Estimates, from a fitted model

# ML-estimated enthalpy of formation from the elements [eV atom⁻¹]; ML-estimated thermal conductivity [W/(cm K)]
ScRu0.95Os0.05Ge (space group P-62m) | -0.84 0.099
Ag2BiO4 | -0.53 0.0122
Na5PC2S8 | -0.79 0.0108
RhZr3 | -0.52 0.0307
Ga1.91Sc0.09O3 | -2.33 0.074
SnAg8Te6 (space group F-43m) | -0.17 0.00287
Ga2Ti | -0.44 0.274
DyI4 | -1.33 0.0069
Cd2Ho | -0.38 0.270
SrS2O6 | -2.05 0.0181
CsS0.25O1.62 | -1.65 0.0071
Al2GeO5 | -2.93 0.085
Yb5Ni2 | -0.23 0.0225
K3BN2 | -0.59 0.0246
W4S11 | -0.56 0.112
Lu4AlPd | -0.54 0.056
phosphorus pentasulfide | -0.24 0.0358
cadmium nitride | 0.25 0.065
CaDyCl5 | -2.63 0.0110
Zn2Se (space group I4/mmm) | -0.44 0.074
disodium cyanamide | -0.51 0.062
ZnY2S4 | -1.99 0.0311
Sn3Pd5 | -0.63 0.165
Gd2Sc3FeO9 | -3.51 0.0287